Predictions of a model fitted to DFT for known or invented materials (not calculations)

formula	symmetry	theory	remark	highest-frequency Γ mode without LO–TO splitting [cm-1]
Ca$_2$HfSnO$_6$	Pm, #6	ML-hybrid DFT (HSE06)	without LO-TO splitting	766
Sm$_2$Cd$_2$PbO$_7$	P$\bar{4}$2$_1$m, #113	ML-DFT (r2SCAN)	without LO-TO splitting	619
Ca$_2$Y$_4$Mg$_{18}$AlIn$_2$	P1, #1	ML-DFT (r2SCAN)	without LO-TO splitting	303
Pb4Cu(SO4)2(OH)6	P-1	ML-DFT (r2SCAN)	without LO-TO splitting	3775
CoAlSeS	Cc, #9	ML-DFT (r2SCAN)	without LO-TO splitting	430
Ca2MnSb2	Cmc21	ML-r²SCAN+rVV10	without LO-TO splitting	230
Ba2VSO6	Cmcm	ML-PBEsol+U	without LO-TO splitting	993
rubidium hexachlorotellurate	Fm$\bar{3}$m, #225	ML-r²SCAN+rVV10	without LO-TO splitting	287
Ti5Mn3Fe5Ge5Au2	P-421m	ML-DFT (r2SCAN)	without LO-TO splitting	300
La$_9$Al$_4$Si$_3$O$_2$	I4/mmm, #139	ML-DFT (r2SCAN)	without LO-TO splitting	387
AcSi$_2$	Pc, #7	ML-DFT (r2SCAN)	without LO-TO splitting	426
Sr3Al6Ga5N3O15	Pc	ML-DFT (r2SCAN)	without LO-TO splitting	913
CdAl$_3$SiN$_5$	P222$_1$, #17	ML-DFT (r2SCAN)	without LO-TO splitting	903
LaMn$_2$NTe$_2$	Imm2, #44	ML-DFT (r2SCAN)	without LO-TO splitting	569
Eu(BF4)2	C2/m	ML-DFT (r2SCAN)	without LO-TO splitting	1121
Ca$_2$In$_4$HgGe$_2$As$_8$P$_4$	I$\bar{4}$, #82	ML-r²SCANh	without LO-TO splitting	365
CuNiP$_2$O$_7$	P1, #1	ML-r²SCAN+U	without LO-TO splitting	1169
Zn$_4$Si$_3$GeAs$_2$P$_6$	C2, #5	ML-r²SCAN+rVV10	without LO-TO splitting	482
CaZnAl$_2$O$_5$	C2, #5	ML-r²SCANh	without LO-TO splitting	856
C$_5$H$_{16}$N$_2$O$_{10}$Te$_2$V$_2$	P$\bar{1}$, #2	ML-r²SCAN+U	without LO-TO splitting	3300
Dy$_2$Po$_5$O$_{13}$	I$\bar{4}$m2, #119	ML-hybrid DFT (HSE06)	without LO-TO splitting	674
BaAs3	P21/c	ML-r²SCAN+rVV10	without LO-TO splitting	260
GeMo$_2$O$_2$(Ta$_2$O$_7$)$_2$	P4/nmm, #129	ML-r²SCAN+U	without LO-TO splitting	935
lanthanum(III) tungstate	P$\bar{1}$, #2	ML-DFT (r2SCAN)	without LO-TO splitting	957
antimony	Cmc2$_1$, #36	ML-HSEsol	without LO-TO splitting	173
K$_2$Pt$_3$SnS$_6$	R$\bar{3}$m, #166	ML-DFT (r2SCAN)	without LO-TO splitting	346
TlSH	P2$_1$/m, #11	ML-r²SCANh	without LO-TO splitting	2570
Ga$_2$O$_4$F	Cc, #9	ML-r²SCAN+U	without LO-TO splitting	1092
Na2VF6	Immm	ML-r²SCAN+U	without LO-TO splitting	649
InCuCl$_2$	I$\bar{4}$2m, #121	ML-DFT (r2SCAN)	without LO-TO splitting	240
MgFeSiO$_4$ olivine	-	ML-r²SCAN+U	without LO-TO splitting	981
ScP3Ir2S6	Cmc21	ML-r²SCANh	without LO-TO splitting	556